Machine-learning estimates, not calculations

Calculations on the Fe_i-H_i pair in HfO2 (Pca21) with ML-HSE06 (remark: shallow levels aren't counted) yield a +3/+2 level relative to the VBM of 2.55 eV.

Calculations on a nearest-neighbor pair of a Cu_i interstitial and an Al atom occupying a Zr site in monoclinic ZrO2 with surrogate HSE06 yield a binding energy (positive if they attract) (Al_Zr(-1) + Cu_i(+2) → Al_Zr–Cu_i(+1)) of 1.39 eV.

With surrogate HSE06, we obtain for the C_Al-I_O complex in α-Al2O3 a binding energy (positive if they attract) (Fermi level at the valence band's top) of 0.33 eV.

Calculations on Al on C's site next to interstitial Li in 4H-SiC with ML-predicted HSE06 (remark: shallow levels aren't counted) yield a location of ε(+2/+1) above the valence band edge of 0.41 eV.

With estimated HSE06, we obtain for the first-neighbour pair formed by the O interstitial and substitutional Nb on the Ga site in wurtzite GaN (remark: shallow levels aren't counted) a ε(+2/0) − E_V of 1.72 eV.